Fr₃CaHg₂F₉ (space group P-1, No. 2)
functional: ML-r2SCAN shifted to the HSE06 gap
direct absorption at 589 nm: 0.0 per μm

NaZnYS3 (space group C2/c)
functional: ML-r2SCAN
electron polaron mass: 1.09 m_e

BaTiSc (space group P6₃/mmc, No. 194)
functional: ML-r2SCAN
unscreened plasma energy of free electrons: 2.06 eV

PtCu₄Zn₄ (space group I4/mmm, No. 139)
functional: ML-r2SCAN
states at the Fermi level: 0.285 per eV per atom

PdCu₅Sb₃ (space group Pmmn, No. 59)
functional: ML-r2SCAN
spin polarisation of current: 14 %

GaAsSb (12.5% Sb)/AlAsSb (6.25% Sb) heterostructure, coherently strained to (110)-oriented Si
functional: ML-HSE06 + spin-orbit coupling
estimated first layer's gap: 0.66 eV

CaRhIn (space group P-62m, No. 189)
functional: ML-r2SCAN
permittivity at 633 nm (ε2): 17.7

Y14ZrCo7Mo2Au7 (space group R3m)
functional: ML-r2SCAN
formation energy with spin-orbit coupling: -0.35 eV/atom

K₂Li₁₄Pb₃O₁₄ (space group Immm, No. 71), antisite lithium on the potassium sublattice, in the growth limit that most favours this defect
functional: ML-r2SCAN with HSE06 band edges
remark: further charges may be stable
formation energy with Fermi level at valence band top (charge 0): 0.84 eV

Zn₄In₂Zr₅ (space group Cm, No. 8)
functional: ML-r2SCAN
absorption of a small sphere in water (400 to 700 nm): 14.1 μm²/μm³

Zn₅Cu₃BRu₂ (space group Cmcm, No. 63)
functional: ML-r2SCAN
width of hyperbolic range: 0.000 eV

Cu₂InAlTe₄ (space group I-42m, No. 121), copper-site manganese, in the growth limit that most favours this defect
functional: ML-r2SCAN+rVV10 with HSE06 band edges
remark: further charges may be stable
formation energy with Fermi level at valence band top (charge 0): 0.87 eV

FeAuAl₄ (space group Cmcm, No. 63)
functional: ML-r2SCAN
formation energy with spin-orbit coupling: -0.23 eV/atom

Sm2Cu3N3 (space group Pnma)
functional: ML-r2SCAN
states at the Fermi level: 0.082 per eV per atom

SrAg₂O₂ (space group R3, No. 146)
functional: ML-r2SCAN
vibrational free energy (50 K): 35.8 meV/atom

Ba₂Ag₂Pd₃ (space group C2/m, No. 12)
functional: ML-r2SCAN
interband ε2 (0.5 eV): 32.7